Surrogate-model predictions

{"compound": "monoclinic HfO2", "system": "indium on the hafnium site paired with an O_i interstitial", "method": "estimated HSE06", "binding energy (positive if they attract) (In_Hf(-1) + O_i(+2) → In_Hf–O_i(+1)) [eV]": 0.93}
{"compound": "silicon", "system": "one Ag atom in place of a host Si atom and the Ni_i defect on neighbouring sites", "method": "ML-predicted HSE06", "energy released by the reaction Ag_Si(0) + Ni_i(0) → Ag_Si–Ni_i(0) [eV]": 0.8}
{"compound": "4H-SiC", "system": "Au on the Si sublattice and an interstitial N atom on neighbouring sites", "method": "ML-estimated HSE06", "reaction energy gain for Au_Si(-1) + N_i(0) → Au_Si–N_i(-1) [eV]": 1.57}
{"compound": "β-Si3N4", "space_group": "P63/m", "system": "first-neighbour pair formed by B occupying one Si site and S on the N sublattice", "method": "surrogate HSE06", "pair binding energy for a Fermi level at the valence band's top [eV]": 1.17}
{"compound": "wurtzite GaN", "system": "Li on the Ga site paired with a W_Ga substitution", "method": "ML-predicted HSE06", "energy released by the reaction Li_Ga(-2) + W_Ga(+3) → Li_Ga–W_Ga(+1) [eV]": 2.99}
{"compound": "θ-Al2O3", "space_group": "C2/m", "system": "Be on Al's site next to Sc on Al's site", "method": "estimated HSE06", "energy released by the reaction Be_Al(+1) + Sc_Al(0) → Be_Al–Sc_Al(+1) [eV]": 0.24}
{"compound": "α-quartz SiO2", "system": "Al_Si-V_Si complex", "method": "surrogate HSE06", "pair binding energy for a Fermi level at mid-gap [eV]": 0.98}
{"compound": "Hf0.5Zr0.5O2 in hafnia's polar orthorhombic form, with Hf and Zr in alternate (001) planes", "system": "interstitial Li atom as a nearest neighbour of substitutional C on the Hf site", "method": "surrogate HSE06", "binding energy for E_F pinned at the conduction band's bottom [eV]": 2.41}
{"compound": "rutile TiO2", "space_group": "P42/mnm", "system": "Ta at a site normally held by Ti and the Mo-on-Ti substitution side by side", "method": "surrogate HSE06", "complex binding energy, Mo_Ti(0) + Ta_Ti(+1) → Mo_Ti–Ta_Ti(+1) [eV]": 0.03}
{"compound": "monoclinic ZrO2", "system": "one C atom in an interstitial position as a nearest neighbour of Cr at an interstitial site", "method": "surrogate HSE06", "pair binding energy at total charge +7 [eV]": -1.7}
{"compound": "C", "space_group": "Fd-3m", "system": "As in place of one C atom paired with interstitial F", "method": "ML-predicted HSE06", "binding energy for As_C(+1) + F_i(-1) → As_C–F_i(0) [eV]": 0.89}
{"compound": "bixbyite In2O3", "system": "single Li atom replacing In next to the Be interstitial", "method": "surrogate HSE06", "complex binding energy with E_F at the host's own trapped hole's level [eV]": 0.69}
{"compound": "hafnon, HfSiO4", "system": "nearest-neighbour pair of the Cd_Hf substitutional defect and substitutional Re on the Hf site", "method": "ML-estimated HSE06", "binding energy, neutral complex from neutral partners [eV]": 5.71}
{"compound": "β-Ga2O3", "system": "Cr_i interstitial paired with an extra, interstitial iron atom", "method": "ML-estimated HSE06", "charge-neutral pair binding energy [eV]": 0.45}
{"compound": "cubic BN", "system": "nearest-neighbour configuration of Ga at a site normally held by B and Re substituting for B", "method": "surrogate HSE06", "binding energy (positive if they attract) (Fermi level at the conduction band's bottom) [eV]": 0.79}
{"compound": "α-BeO", "system": "S occupying one O site in the first coordination shell of one Cl atom in an interstitial position", "method": "ML-estimated HSE06", "binding energy for S_O(0) + Cl_i(-1) → S_O–Cl_i(-1) [eV]": 0.94}
{"compound": "InGaZnO4", "space_group": "P2/m", "system": "Ca on Ga's site next to Zr on In's site, an ordered alloy", "method": "ML-estimated HSE06", "defect-pair binding energy for Ca_Ga(-1) + Zr_In(+1) → Ca_Ga–Zr_In(0) [eV]": 0.43}